Estimated by a model fitted to DFT

Calculations on a film of HfS$_2$(0001) on Li$_2$AgSb(110) with ML-r2SCAN+rVV10 yield a work per unit area to separate the interface into two free surfaces of 0.62 J/m².
Calculations on a film of Pm(0001) on Ir$_3$Si(001) with ML-r2SCAN+rVV10 yield a work per unit area to separate the interface into two free surfaces of 4.46 J/m².
Calculations on a film of Pd(110) on TmTl(110) with ML-r2SCAN+rVV10 yield a work per unit area to separate the interface into two free surfaces of 3.92 J/m².
With ML-r2SCAN+rVV10, we obtain for a film of ScPt$_3$(111) on TaB$_2$(0001) a work per unit area to separate the interface into two free surfaces of 4.87 J/m².
Calculations on F-43m ZnSe(110) on P63/mmc CaIn2P2(10-10) with ML-r2SCAN+rVV10 yield a work per unit area to separate the interface into two free surfaces of 0.66 J/m².
Calculations on a film of YbIn(110) on SrSi$_6$N$_8$(010) with ML-r2SCAN+rVV10 (remark: this method failed a lab check: work of separation) yield a work per unit area to separate the interface into two free surfaces of 1.69 J/m².
With ML-r2SCAN+rVV10, we obtain for a film of WB(001) on LaH$_2$(110) a work per unit area to separate the interface into two free surfaces of 1.91 J/m².
With ML-r2SCAN+rVV10, we obtain for a film of TaB$_2$(10-11) on FeAl$_6$(100) a work per unit area to separate the interface into two free surfaces of 2.44 J/m².
With ML-r2SCAN+rVV10, we obtain for LiAlO$_2$(100) with a TiAl(101) overlayer (remark: this method failed a lab check: a work of adhesion's change between two substrates) a reversible work per unit area to separate the interface into two free surfaces of 0.81 J/m².
Calculations on P6322 Ni3N(0001) on Fm-3m NaCl(110) with ML-r2SCAN+rVV10 (remark: this method failed a lab check: work of separation) yield a work per unit area to separate the interface into two free surfaces of 0.72 J/m².
With ML-r2SCAN+rVV10, we obtain for a film of Ir(110) on Hf$_2$Ge(112) a work per unit area to separate the interface into two free surfaces of 5.55 J/m².
With ML-r2SCAN+rVV10, we obtain for a film of NiSb(10-11) on cubic TaN(100) a work per unit area to separate the interface into two free surfaces of 2.28 J/m².
With ML-r2SCAN+rVV10, we obtain for a film of SnO$_2$(100) on MgSe$_2$(110) a work per unit area to separate the interface into two free surfaces of 0.98 J/m².
Calculations on a film of HfSi$_2$(010) on HfC(100) with ML-r2SCAN+rVV10 yield a work per unit area to separate the interface into two free surfaces of 2.44 J/m².
With ML-r2SCAN+rVV10, we obtain for a film of GeS(100) on Se(10-10) a work per unit area to separate the interface into two free surfaces of 0.3 J/m².
Calculations on a film of NbB(010) on NbP(001) with ML-r2SCAN+rVV10 yield a work per unit area to separate the interface into two free surfaces of 4.21 J/m².
Calculations on R-3m B13C2(01-12) on Cmc21 Bi2GeO5(110) with ML-r2SCAN+rVV10 (remark: this method failed a lab check: work of separation) yield a work per unit area to separate the interface into two free surfaces of 1.92 J/m².
Calculations on a film of BaSe(100) on MgO(100) with ML-r2SCAN+rVV10 yield a work per unit area to separate the interface into two free surfaces of 0.42 J/m².
With ML-r2SCAN+rVV10, we obtain for a film of TiW(110) [bcc (110)] on YPt$_2$(110) a work per unit area to separate the interface into two free surfaces of 4.3 J/m².
Calculations on a film of MoO$_3$(100) on BaZrN$_2$(001) with ML-r2SCAN+rVV10 yield a work per unit area to separate the interface into two free surfaces of 1.17 J/m².
With ML-r2SCAN+rVV10, we obtain for P63/mmc Cd(0001) on F-43m BN(111)B (remark: this method failed a lab check: work of separation) a work per unit area to separate the interface into two free surfaces of 1.03 J/m².
With ML-r2SCAN+rVV10, we obtain for a film of HfN(100) on V$_8$N(100) a work per unit area to separate the interface into two free surfaces of 3.82 J/m².
Calculations on a film of KHoS$_2$(10-14) on AlGaAs$_2$(100) [zincblende (110)] with ML-r2SCAN+rVV10 yield a work per unit area to separate the interface into two free surfaces of 0.74 J/m².
With ML-r2SCAN+rVV10, we obtain for a film of AlB2-type YSi$_2$(10-10) on WC(11-20) a work per unit area to separate the interface into two free surfaces of 3.37 J/m².